Surrogate-model predictions for real and hypothetical materials (not calculations)

According to ML-r2SCAN+rVV10, copper(001) on top of yttrium monosilicide (111) (CrB type) (remark: this method failed a lab check) has an interface separation energy of 2.58 J m-2.
At the ML-r²SCAN level, C₄H₅CoN₉ (P2₁/c) (remark: without LO-TO splitting) shows a highest phonon wavenumber at q = 0 (without LO–TO splitting) of 3220 cm^-1.
According to ML-r2SCAN+U on a learned potential's paths, O migration by the vacancy mechanism in Mg7Cu3O10 (P3m1) (charge: -2, path: the easiest) has a migration barrier of 1.35 eV.
At the ML-r2SCAN+rVV10 with HSE06 band edges level, Fm-3m ZrB12(100) on Pnma CaSnO3(001) (remark: this method failed a lab check) shows a barrier height ΦBn of 0.38 eV.
At the ML-r²SCAN level, Mo at infinite dilution in fcc Al shows a solution energy E_sol (elemental solute reference) of -0.88 eV.
According to ML-QSGW, C₉H₉N₅O (P1̄) has a predicted band gap of 5.99 eV.
At the ML-r2SCAN with HSE06 band edges level, antisite Na on the P sublattice in NaP₂ (C2/m) (remark: further charges may be stable) shows a transition level ε(+1/0) measured from the VBM of 0.32 eV.
At the ML-r²SCAN level, Be solute in Mo at 800 K shows a ΔG_seg (bulk → GB) of -1.33 eV.
At the ML-r2SCAN+rVV10 level, a (100) slab of C₁₁H₁₃BrO (P2₁) shows a valence band maximum below the vacuum level of 5.33 eV.
According to ML-r²SCAN, non-crystalline Ge-Hf-Ti-Al-O (cation ratio Ge:Hf:Ti:Al = 59:24:10:7) (remark: a learned potential made the glass) has a static relative permittivity εr of 10.0.
At the ML-r2SCAN+rVV10 level, Bi₂Ge₂Se₅Sr₄Te₂ (Cc) shows a predicted band gap of 0.56 eV.
At the ML-r2SCAN and r2SCAN+rVV10 level, CsSbBr6 (I-4) shows an ε∞ of 3.80.
According to ML-HSE06, CaCu₂F₉K₃ (P3̄m1) has a predicted band gap of 2.22 eV.
According to ML-r2SCAN+U, CrV2O3F3 (Pmn21) (remark: without LO-TO splitting) has a highest phonon wavenumber at q = 0 (without LO–TO splitting) of 711 cm^-1.
According to ML-HSE06+SOC, In0.3125Ga0.6875As/In0.9375Al0.0625P on InP(001) (remark: this method failed a lab check) has a valence band lineup (In₀.₃₁₂₅Ga₀.₆₈₇₅As measured from In₀.₉₃₇₅Al₀.₀₆₂₅P) of 0.53 eV.
According to ML-r²SCAN, amorphous SiO2/HfO2 with an oxide layer of 50% Nb and 50% Zr (remark: a learned potential made the glass; this method failed a lab check; the HfO2 is largely crystalline) has a Vt shift of -0.114 V.
At the ML-r²SCAN level, AcCu2 (Cmcm) shows a K0 of 60 GPa.
According to ML-r²SCAN, non-crystalline Si₂₄.₅La₉.₄Ti₂.₂O₅₆.₉N₇ (remark: a learned potential made the glass) has a predicted electronic gap counting tail states of 3.02 eV.
According to ML-r2SCAN+U, F₁₆PbPu₂Rb₄ (C2/m) has an enthalpy of formation of -3.34 eV per atom.
According to ML-r2SCAN and r2SCAN+rVV10, AsInS (C2) has a low-frequency dielectric constant of 12.7.
At the ML-r²SCAN level, a Nb₃Ir/InAlAs₂(001) stack shows a specific interface energy γi of 0.89 J m-2.
According to ML-r²SCAN, a (103) slab of BrClPb (Pnma) has a surface formation energy of 0.20 J m-2.
At the ML-HSE06 level, AlBr₆Cl₆GaLi₂Ni₂ (P1̄) shows a predicted band gap of 3.71 eV.
According to ML-r2SCAN on a learned potential's paths, vacancy-mediated B self-diffusion in BFe (Cmcm) (path: the easiest) has a migration barrier of 0.72 eV.